Surrogate-model predictions

Pnma IrSi(011) on Pnma PdGe(011) by surrogate r²SCAN+rVV10 => ideal work of separation 3.08 J/m²
Sr(001) coating on ZnGa2O4(001) by surrogate r²SCAN+rVV10 (remark: this method failed a lab check: a work of adhesion's change between two substrates) => ideal work of separation 1.69 J/m²
Be(0001) on CoSi(110) (FeSi structure) by surrogate r²SCAN+rVV10 (remark: this method has passed no lab check, and failed one on pairs that react) => ideal work of separation 2.52 J/m²
hexagonal Nb2AlC(0001) with a cubic CoSi2(110) overlayer by surrogate r²SCAN+rVV10 => ideal work of separation 4.86 J/m²
hexagonal NbAu2(10-10) with a cubic HoTl(111) overlayer by surrogate r²SCAN+rVV10 => ideal work of separation 3.4 J/m²
rhombohedral InF3(0001) with a hexagonal Ru(0001) overlayer by surrogate r²SCAN+rVV10 (remark: this method failed a lab check: work of separation) => ideal work of separation 1.11 J/m²
P63/mmc Be(0001) on Pbam Pb3O4(110) by surrogate r²SCAN+rVV10 (remark: this method failed a lab check: work of separation) => ideal work of separation 0.88 J/m²
antifluorite Na2O(111) with a rhombohedral YOF(0001) overlayer by surrogate r²SCAN+rVV10 => ideal work of separation 0.8 J/m²